| Formula | Symmetry | Case | Method | Surface energy per unit area [J m⁻²] |
|---|---|---|---|---|
| Ir₄MnRu₃(101) surface | P4/mmm | - | ML-DFT-r2SCAN | 2.92 |
| CaBa₂Zn₃(101̄1) surface | P6/mmm | - | ML-DFT-r2SCAN | 0.50 |
| Li₂HgGeTe₄(001) surface | I4̄2m | - | ML-DFT-r2SCAN | 0.26 |
| Ce3ReN6 | Cmc21 | (110) surface | ML-DFT-PBEsol | 1.01 |
| YTmScFeO6 | P212121 | (010) surface | ML-r²SCAN+U | 1.42 |
| HfSc₁₁Te₆As₃P₂(101̄) surface | Pm | - | ML-DFT-r2SCAN | 0.63 |
| Ge₃ZrO(0001) surface | R3 | - | ML-DFT-r2SCAN | 0.82 |
| Nd₃SmZn₁₂Ge(0001) surface | R3m | - | ML-DFT-r2SCAN | 1.16 |
| WCd₁₁As₂₄(110) surface | C222 | - | ML-r²SCAN+rVV10 | 0.58 |
| Ge3Al | Cmcm | (100) surface | ML-DFT-r2SCAN | 0.96 |
| ZrNbBe₂(001) surface | Amm2 | - | ML-DFT-r2SCAN | 2.01 |
| Er₄Ir₈PdPt₃(101) surface | P4/mmm | - | ML-DFT-r2SCAN | 2.02 |
| Ti₃NiGe₃Pt₂(001) surface | Pnma | - | ML-DFT-r2SCAN | 1.74 |
| BaIr4Ge4 | I4/m | (121) surface | ML-DFT-r2SCAN | 1.10 |
| BiIn₃Te₆(100) surface | P1 | - | ML-r²SCAN+rVV10 | 0.31 |
| TiAg₃Pd₈Pt₄(201) surface | P1̄ | - | ML-DFT-r2SCAN | 1.51 |
| RbC₆(221) surface | Pm3̄m | - | ML-DFT-r2SCAN | 0.52 |
| NbMo(130) surface | Cmmm | - | ML-DFT-r2SCAN | 3.02 |
| YNi₃Ga₉(101̄1) surface | R32 | - | ML-r²SCAN+U | 1.19 |
| TcAlC₂(112̄3) surface | P6₃/mmc | - | ML-DFT-PBEsol | 2.92 |
| LaSiSb3 | P21/m | (001) surface | ML-r²SCAN+rVV10 | 0.58 |
| K₄SnO(100) surface | F4̄3m | - | ML-DFT-r2SCAN | 0.15 |
| Sr₂FeAs₃(011̄1) surface | P3̄m1 | - | ML-DFT-r2SCAN | 0.52 |
| In5Tc3 | P63/mcm | (0001) surface | ML-DFT-PBEsol | 0.99 |